Machine-learning estimates for materials that may not exist.

With ML-r2SCAN+U, we obtain for monoclinic NiGaW2O8(010) (Pc) (from the bulk band edges) a VBM depth below vacuum of 5.8 eV.